Estimates from a network trained on simulations (not first-principles results)

| crystal | functional | remark | estimated Tauc gap [eV] |
|---|---|---|---|
| amorphous Ga52Te35S13 | ML-r²SCAN with HSE06's shift | a learned potential made the glass; this method failed a lab check | 1.10 |
| amorphous Zr44La30Sr26 oxide | ML-r²SCAN with HSE06's shift | a learned potential made the glass; this method failed a lab check | 5.19 |
| non-crystalline HfLuON (21 at.% Hf, 20.1 at.% Lu, 32.4 at.% O and 26.5 at.% N) | ML-r²SCAN with HSE06's shift | a learned potential made the glass; this method failed a lab check | 3.33 |
| non-crystalline AlMgON (31.6 at.% Al, 17 at.% Mg, 25.7 at.% O and 25.7 at.% N) | ML-r²SCAN with HSE06's shift | a learned potential made the glass; this method failed a lab check | 3.70 |
| non-crystalline tellurium titanium oxide (Te₀.₅₄Ti₀.₄₆O₂) | ML-r²SCAN with HSE06's shift | a learned potential made the glass; this method failed a lab check | 3.60 |
| non-crystalline HfSrYON (22.8 at.% Hf, 17.1 at.% Sr, 4 at.% Y, 30.9 at.% O and 25.2 at.% N) | ML-r²SCAN with HSE06's shift | a learned potential made the glass; this method failed a lab check | 3.24 |
| amorphous Zr54Bi46 oxide | ML-r²SCAN with HSE06's shift | a learned potential made the glass; this method failed a lab check | 3.64 |
| amorphous Si80Ge8Cu6In6 oxide | ML-r²SCAN with HSE06's shift | a learned potential made the glass; this method failed a lab check | 5.31 |